Estimates for ideal, clean interfaces

{"formula": "erbium antimonide (100)/iridium oxide (100)", "xc": "estimated r2SCAN+rVV10", "work of separation per unit area [J m⁻²]": 2.79}
{"formula": "ditantalum nitride (0001)/hexagonal carbon(0001)", "xc": "estimated r2SCAN+rVV10", "work of separation per unit area [J m⁻²]": 1.38}
{"formula": "Pm-3m FeNi3(110) on P4/mbm Nb3Si2(100)", "xc": "estimated r2SCAN+rVV10", "work of separation per unit area [J m⁻²]": 4.96}
{"formula": "palladium(001) coating on sodium chloride (110)", "xc": "estimated r2SCAN+rVV10", "remark": "this method failed a lab check: a work of adhesion's change between two substrates", "interface separation energy [J m⁻²]": 0.74}
{"formula": "lead(111) coating on N-terminated molybdenum mononitride (11−20)", "xc": "estimated r2SCAN+rVV10", "remark": "this method has passed no lab check, and failed one on pairs that react", "interface separation energy [J m⁻²]": 0.76}
{"formula": "CZTSe(100)/LaAsTe(001)", "xc": "estimated r2SCAN+rVV10", "work of separation per unit area [J m⁻²]": 1}
{"formula": "nickel(111) coating on dinickel boride (112)", "xc": "estimated r2SCAN+rVV10", "remark": "this method has passed no lab check, and failed one on pairs that react", "interface separation energy [J m⁻²]": 4.22}
{"formula": "rhodium(001) coating on B-terminated titanium diboride (0001)", "xc": "estimated r2SCAN+rVV10", "remark": "this method has passed no lab check, and failed one on pairs that react", "interface separation energy [J m⁻²]": 5.77}
{"formula": "NbIr(100)/rubidium fluoride (100)", "xc": "estimated r2SCAN+rVV10", "remark": "this method failed a lab check: work of separation", "work of separation per unit area [J m⁻²]": 0.77}
{"formula": "lead(111)/LiRhO2(10-14)", "xc": "estimated r2SCAN+rVV10", "remark": "this method failed a lab check: work of separation", "work of separation per unit area [J m⁻²]": 1.44}
{"formula": "tantalum disulfide (0001)/pentatantalum trisilicide (110)", "xc": "estimated r2SCAN+rVV10", "work of separation per unit area [J m⁻²]": 2.4}
{"formula": "cobalt disilicide (111)/hexagonal silicon nitride (0001)", "xc": "estimated r2SCAN+rVV10", "remark": "this method failed a lab check: work of separation", "work of separation per unit area [J m⁻²]": 3.47}
{"formula": "zirconium carbide (100)/rubidium calcium fluoride (100)", "xc": "estimated r2SCAN+rVV10", "remark": "this method failed a lab check: work of separation", "work of separation per unit area [J m⁻²]": 0.67}
{"formula": "Fm-3m Ca(100) on I4/mmm MoSi2(001)", "xc": "estimated r2SCAN+rVV10", "work of separation per unit area [J m⁻²]": 2.12}
{"formula": "AuSn4(001)/ZrPtGe(001)", "xc": "estimated r2SCAN+rVV10", "work of separation per unit area [J m⁻²]": 2.12}
{"formula": "dititanium nitride (210)/ditantalum boride (001)", "xc": "estimated r2SCAN+rVV10", "work of separation per unit area [J m⁻²]": 4.39}
{"formula": "Pm-3m Ni3Si(110) on P3221 SiO2(10-11)", "xc": "estimated r2SCAN+rVV10", "remark": "this method failed a lab check: work of separation", "work of separation per unit area [J m⁻²]": 2.5}
{"formula": "Pnma TiSi(110) on I41md TaP(103)", "xc": "estimated r2SCAN+rVV10", "work of separation per unit area [J m⁻²]": 2.6}
{"formula": "Fm-3m RbH(110) on Pnma SrH2(001)", "xc": "estimated r2SCAN+rVV10", "work of separation per unit area [J m⁻²]": 0.47}
{"formula": "SrZn2P2(10-11)/tetragonal lead titanate (100)", "xc": "estimated r2SCAN+rVV10", "work of separation per unit area [J m⁻²]": 1.16}
{"formula": "P6/mmm LaCu2(10-11) on Fm-3m LaH2(110)", "xc": "estimated r2SCAN+rVV10", "work of separation per unit area [J m⁻²]": 1.38}
{"formula": "thorium monophosphide (100)/MgSe2(100)", "xc": "estimated r2SCAN+rVV10", "remark": "this method failed a lab check: work of separation", "work of separation per unit area [J m⁻²]": 1.13}
{"formula": "Pb(111) on Sn-ended Zr2SnC(0001) (211 MAX structure)", "xc": "estimated r2SCAN+rVV10", "remark": "this method has passed no lab check, and failed one on pairs that react", "interface separation energy [J m⁻²]": 1.55}
{"formula": "KYS2(10-14)/osmium diphosphide (101)", "xc": "estimated r2SCAN+rVV10", "work of separation per unit area [J m⁻²]": 0.92}